Estimates, from a fitted model

# ML-estimated static dielectric constant; ML-estimated elastic modulus [gigapascals]
Ag2IPO3 8.0, 34.9
KZn2GaCl2O3 6.0, 43.3
Cs1.75Rb0.25ZrCl6 7.3, 18.4
Sr<sub>3</sub>MgO<sub>4</sub> 13.3, 154
Rb6CaNb4Cr6O32 10.2, 44.2
GdAlSe<sub>3</sub> 14.6, 61
Bi<sub>2</sub>Al<sub>3</sub>HO<sub>8</sub> 23.4, 144
Hg4YLu3O10 14.2, 104
Tl<sub>2</sub>SBr<sub>6</sub> 13.6, 20.9
K<sub>2</sub>SiP<sub>2</sub> 10.2, 29.6
CaY<sub>2</sub>Te<sub>4</sub> 15.0, 50.0
Sr0.7Cd0.3F2 8.3, 86
HoFeAsO 23.6, 126
Na<sub>3</sub>NbI<sub>8</sub>O<sub>24</sub> (#159) 12.7, 42.4
Gd<sub>2</sub>Ti<sub>2</sub>S<sub>7</sub> 36.0, 95
Ba<sub>2</sub>Eu<sub>3</sub>Si<sub>2</sub>N<sub>6</sub> 17.7, 115
Zn<sub>0.2</sub>Mg<sub>0.8</sub>O (#225) 11.1, 276
NbO<sub>2</sub>Cl (niobium dioxide chloride) 22.6, 70
Cs<sub>2</sub>PrHfP<sub>3</sub>O<sub>12</sub> 9.1, 79
Ba<sub>3</sub>Ta<sub>2</sub>BeO<sub>9</sub> 23.0, 192
Na0.25Ag0.75Cl 8.4, 20.8
BaRu(GeO<sub>3</sub>)<sub>3</sub> 9.5, 98
DyLuS<sub>3</sub> 18.0, 92
Br3H4O11Yb (P-1) 6.9, 39.3
Cd<sub>2</sub>SnF<sub>8</sub> 8.4, 69
LaMgPO 20.2, 123
Tl<sub>3</sub>SbSe<sub>3</sub> 34.2, 17.3
Ti<sub>3</sub>SiO<sub>8</sub> 24.9, 198
Co<sub>2</sub>AsIO<sub>7</sub> 8.5, 78
SrInO<sub>3</sub> 20.0, 146
BaSr(WO<sub>4</sub>)<sub>2</sub> 9.5, 81
ZrNb<sub>2</sub>ZnO<sub>8</sub> 26.1, 168